Output of a DFT surrogate (not first-principles results)

[ML-r2SCAN] Rh2Ga3Mg4La15 (P-1, No. 2): absorption of a small sphere in water (400 to 700 nm) = 20.0 μm²/μm³